# Output of a DFT surrogate for real and hypothetical materials (not simulated directly)

Task: estimate the ML-r2SCAN meta-GGA result for Sb1 Sn4 Ta5 [R$\bar{3}$m].
Answer: atomization energy per atom with SOC 5.22 eV atom⁻¹

Q: What does ML-r2SCAN meta-GGA give for O11 P1 W3 [P2$_1$2$_1$2$_1$]?
A: The atomization energy per atom with SOC is 6.19 eV atom⁻¹.

Task: estimate the ML-r2SCAN meta-GGA result for Co1 Ir6 Ti1 [P4/mmm].
Answer: atomization energy per atom with SOC 6.33 eV atom⁻¹

Q: What does ML-r2SCAN meta-GGA give for Au1 Mn2 N1 [P2$_1$/m]?
A: The atomization energy per atom with SOC is 4.11 eV atom⁻¹.

Q: What does ML-r2SCAN meta-GGA give for Ir1 Nb5 Pt4 [P4/mmm]?
A: The atomization energy per atom with SOC is 6.56 eV atom⁻¹.

Q: What does ML-r2SCAN meta-GGA give for F6 Hg1 Ra2 [Immm]?
A: The atomization energy per atom with SOC is 4.19 eV atom⁻¹.

Q: What does ML-r2SCAN meta-GGA give for Er2Al3AuSi4 [P-4m2]?
A: The atomization energy per atom with SOC is 4.49 eV atom⁻¹.

Task: estimate the ML-r2SCAN meta-GGA result for Ba1 Mg1 Pt2 [R$\bar{3}$m].
Answer: atomization energy per atom with SOC 4.26 eV atom⁻¹

Task: estimate the ML-r2SCAN meta-GGA result for La1 Pt1 Rh1 Sn1 [I$\bar{4}$m2].
Answer: atomization energy per atom with SOC 5.19 eV atom⁻¹

Task: estimate the ML-r²SCAN+rVV10 result for Lu5 S3 Se3 Sr1 [P$\bar{3}$m1].
Answer: atomization energy per atom with SOC 5.50 eV atom⁻¹

Q: What does ML-r2SCAN meta-GGA give for Ag1 Au3 Zr2 [P4mm]?
A: The atomization energy per atom with SOC is 4.67 eV atom⁻¹.

Task: estimate the ML-r2SCAN meta-GGA result for Cd1 O6 Ra2 Ta1 [Fm$\bar{3}$m].
Answer: atomization energy per atom with SOC 5.42 eV atom⁻¹

Q: What does ML-r2SCAN meta-GGA give for Ga9 Pt2 Sc6 Sr4 Zn2 [C2/m]?
A: The atomization energy per atom with SOC is 3.72 eV atom⁻¹.

Q: What does ML-r2SCAN meta-GGA give for F6 Nb2 Pb1 S3 [P$\bar{3}$m1]?
A: The atomization energy per atom with SOC is 4.79 eV atom⁻¹.

Task: estimate the ML-r2SCAN meta-GGA result for Au1 Be4 Si4 [C2/m].
Answer: atomization energy per atom with SOC 3.91 eV atom⁻¹

Task: estimate the ML-r2SCAN meta-GGA result for Ag6 Sn1 Zn12 [R3m].
Answer: atomization energy per atom with SOC 2.02 eV atom⁻¹

Task: estimate the ML-r2SCAN meta-GGA result for Au4 Fe1 Ta5 [P4/mmm].
Answer: atomization energy per atom with SOC 5.74 eV atom⁻¹

Q: What does ML-r2SCAN meta-GGA give for Co4 Fe2 Ge1 Zn1 [P4/mmm]?
A: The atomization energy per atom with SOC is 4.29 eV atom⁻¹.

Q: What does ML-r2SCAN meta-GGA give for MgMo4Ir5 [P4/mmm]?
A: The atomization energy per atom with SOC is 5.97 eV atom⁻¹.

Q: What does ML-r2SCAN meta-GGA give for Bi1 Pd2 Sr5 [I4/mmm]?
A: The atomization energy per atom with SOC is 2.99 eV atom⁻¹.

Q: What does ML-r²SCAN+rVV10 give for Y8GeAs3Te4 [R-3m]?
A: The atomization energy per atom with SOC is 5.23 eV atom⁻¹.

Q: What does ML-r2SCAN meta-GGA give for Nb4OTe9I4 [C2/c]?
A: The atomization energy per atom with SOC is 3.51 eV atom⁻¹.

Task: estimate the ML-r2SCAN meta-GGA result for P7 Pd9 Zr5 [Amm2].
Answer: atomization energy per atom with SOC 5.23 eV atom⁻¹

Task: estimate the ML-r2SCAN meta-GGA result for Au3 Bi1 Se4 [I$\bar{4}$2m].
Answer: atomization energy per atom with SOC 2.81 eV atom⁻¹

Q: What does ML-r²SCAN+rVV10 give for Br6 Cs1 In1 K2 [R$\bar{3}$]?
A: The atomization energy per atom with SOC is 2.90 eV atom⁻¹.

Q: What does ML-r2SCAN meta-GGA give for As3 Sc4 Se1 [P6$_3$/mmc]?
A: The atomization energy per atom with SOC is 5.09 eV atom⁻¹.

Task: estimate the ML-r2SCAN meta-GGA result for Ta10C9 [C2/c].
Answer: atomization energy per atom with SOC 7.65 eV atom⁻¹

Q: What does ML-r²SCAN+rVV10 give for Rb3ThPu2S6 [C2/m]?
A: The atomization energy per atom with SOC is 4.74 eV atom⁻¹.

Q: What does ML-r2SCAN meta-GGA give for PdIr2 [R-3m]?
A: The atomization energy per atom with SOC is 5.60 eV atom⁻¹.

Task: estimate the ML-r2SCAN meta-GGA result for Ag1 Ni9 S12 Zr2 [Fd$\bar{3}$m].
Answer: atomization energy per atom with SOC 4.49 eV atom⁻¹

Q: What does ML-r2SCAN meta-GGA give for Mg3ScBe5VNi [Pmm2]?
A: The atomization energy per atom with SOC is 3.41 eV atom⁻¹.

Task: estimate the ML-r2SCAN meta-GGA result for Co1 Ge8 La2 [P4/mmm].
Answer: atomization energy per atom with SOC 4.16 eV atom⁻¹